{"formula": "scandium nickel arsenide ScNi₂As", "sg": "Fm3̄m", "case": "Ni–Sc antisite pair, charge: 0", "xc": "ML-r2SCAN meta-GGA", "energy to exchange two nearby atoms [eV]": 1.74}
{"formula": "NaSc3O3N", "sg": "Pm-3m", "case": "Sc and Na on each other's sites, charge: 0", "xc": "ML-r2SCAN meta-GGA", "energy to exchange two nearby atoms [eV]": 0.50}
{"formula": "RaNb7O9", "sg": "P4/mmm", "case": "Ra and Nb on each other's sites, charge: 0", "xc": "ML-r2SCAN meta-GGA", "energy to exchange two nearby atoms [eV]": 7.87}
{"formula": "Ti-Sn compound Ti₃Sn", "sg": "Pm3̄n", "case": "Sn–Ti antisite pair, charge: 0", "xc": "ML-r2SCAN meta-GGA", "energy to exchange two nearby atoms [eV]": 1.50}
{"formula": "CaTiPtGe2", "sg": "C2/m", "case": "Ca and Ti on each other's sites, charge: 0", "xc": "ML-r2SCAN meta-GGA", "energy to exchange two nearby atoms [eV]": 1.55}
{"formula": "InAlN2", "sg": "Pmc21", "case": "Al and In on each other's sites, charge: 0", "xc": "ML-r2SCAN meta-GGA", "energy to exchange two nearby atoms [eV]": 0.12}
{"formula": "Zr3Sc2Al4Ge3", "sg": "R-3m", "case": "Sc and Al on each other's sites, charge: 0", "xc": "ML-r2SCAN meta-GGA", "energy to exchange two nearby atoms [eV]": 1.55}
{"formula": "nickel tungsten telluride NiWTe₄", "sg": "P2₁/m", "case": "W–Te antisite pair, charge: 0", "xc": "ML-r2SCAN meta-GGA", "energy to exchange two nearby atoms [eV]": 4.49}
{"formula": "enargite-type copper(I) tetrathiophosphate", "case": "P–S antisite pair, charge: 0", "xc": "ML-r2SCAN meta-GGA", "energy to exchange two nearby atoms [eV]": 3.05}
{"formula": "Mg-Pd-Bi compound MgPd₂Bi", "sg": "Fm3̄m", "case": "Bi–Pd antisite pair, charge: 0", "xc": "ML-r2SCAN meta-GGA", "energy to exchange two nearby atoms [eV]": 1.73}
{"formula": "indium orthoarsenate (InAsO₄)", "sg": "Cmcm", "case": "In–As antisite pair, charge: 0", "xc": "ML-r2SCAN meta-GGA", "energy to exchange two nearby atoms [eV]": 4.13}
{"formula": "Gd3Co2Ge7", "sg": "Cmmm", "case": "Co and Gd on each other's sites, charge: 0", "xc": "ML-r2SCAN meta-GGA", "energy to exchange two nearby atoms [eV]": 3.34}
{"formula": "Ti₄C₃N", "sg": "R3̄m", "case": "C–N antisite pair, charge: 0", "xc": "ML-r2SCAN meta-GGA", "energy to exchange two nearby atoms [eV]": -0.10}
{"formula": "nickel antimonide Ni₃Sb₂", "sg": "P4/m", "case": "Sb–Ni antisite pair, charge: 0", "xc": "ML-r2SCAN meta-GGA", "energy to exchange two nearby atoms [eV]": 2.91}
{"formula": "calcium copper tin oxide CaCu₂SnO₄", "sg": "C2/m", "case": "Cu–Sn antisite pair, charge: 0", "xc": "ML-r2SCAN meta-GGA", "energy to exchange two nearby atoms [eV]": 2.22}
{"formula": "nickel digermanide (NiGe₂)", "sg": "Cmcm", "case": "Ge–Ni antisite pair, charge: 0", "xc": "ML-r2SCAN meta-GGA", "energy to exchange two nearby atoms [eV]": 1.75}
{"formula": "HfTiBiAsSe₂", "sg": "Pmm2", "case": "As–Se antisite pair, charge: 0", "xc": "ML-r2SCAN meta-GGA", "energy to exchange two nearby atoms [eV]": 0.20}
{"formula": "GaP₇Au₄", "sg": "P3̄m1", "case": "Au–P antisite pair, charge: 0", "xc": "ML-r²SCAN+rVV10", "energy to exchange two nearby atoms [eV]": 1.88}
{"formula": "ordered Al₀.₁₂₅In₀.₃₇₅Ga₀.₅N", "sg": "R3̄", "case": "Ga–Al antisite pair, charge: 0", "xc": "ML-r2SCAN meta-GGA", "energy to exchange two nearby atoms [eV]": -0.39}
{"formula": "copper tungsten technetium oxide Cu₂WTcO₆", "sg": "R3̄", "case": "Cu–W antisite pair, charge: 0", "xc": "ML-r²SCAN+U", "energy to exchange two nearby atoms [eV]": 2.10}
{"formula": "La-Fe-Sn compound LaFeSn", "sg": "P4̄m2", "case": "Sn–La antisite pair, charge: 0", "xc": "ML-r2SCAN meta-GGA", "energy to exchange two nearby atoms [eV]": 2.72}
{"formula": "V-Ni compound V₅Ni", "sg": "Cmmm", "case": "Ni–V antisite pair, charge: 0", "xc": "ML-r2SCAN meta-GGA", "energy to exchange two nearby atoms [eV]": 0.10}
{"formula": "MnFGe", "sg": "P-62m", "case": "Mn and F on each other's sites, charge: 0", "xc": "ML-r2SCAN meta-GGA", "energy to exchange two nearby atoms [eV]": 1.80}
{"formula": "Zr-Ru-Ga compound Zr₂Ru₄Ga₃", "sg": "C2/m", "case": "Zr–Ru antisite pair, charge: 0", "xc": "ML-r2SCAN meta-GGA", "energy to exchange two nearby atoms [eV]": 1.61}
{"formula": "TbCrGeO₅", "sg": "Pbam", "case": "Cr–Ge antisite pair, charge: 0", "xc": "ML-r²SCAN+U", "energy to exchange two nearby atoms [eV]": 1.31}
{"formula": "Cs2TlBi", "sg": "P21/m", "case": "Cs and Tl on each other's sites, charge: 0", "xc": "ML-r2SCAN meta-GGA", "energy to exchange two nearby atoms [eV]": 0.82}
{"formula": "Ti2Ta2Co", "sg": "I4/mmm", "case": "Co and Ta on each other's sites, charge: 0", "xc": "ML-r2SCAN meta-GGA", "energy to exchange two nearby atoms [eV]": 0.96}
{"formula": "barium calcium oxide Ba₂Ca₂O₇", "sg": "Imma", "case": "Ca–Ba antisite pair, charge: 0", "xc": "ML-r2SCAN meta-GGA", "energy to exchange two nearby atoms [eV]": 0.44}
{"formula": "strontium metaphosphate (SrP₂O₆)", "sg": "P2₁", "case": "P–Sr antisite pair, charge: 0", "xc": "ML-r2SCAN meta-GGA", "energy to exchange two nearby atoms [eV]": 6.56}
{"formula": "Zn-V compound Zn₂V₃", "sg": "P3̄m1", "case": "V–Zn antisite pair, charge: 0", "xc": "ML-r2SCAN meta-GGA", "energy to exchange two nearby atoms [eV]": 0.92}
{"formula": "NbSbO₄", "sg": "Pc", "case": "Nb–Sb antisite pair, charge: 0", "xc": "ML-r2SCAN meta-GGA", "energy to exchange two nearby atoms [eV]": 2.71}
{"formula": "Sm5Mg14Bi5", "sg": "P4/mmm", "case": "Mg and Bi on each other's sites, charge: 0", "xc": "ML-r2SCAN meta-GGA", "energy to exchange two nearby atoms [eV]": 0.92}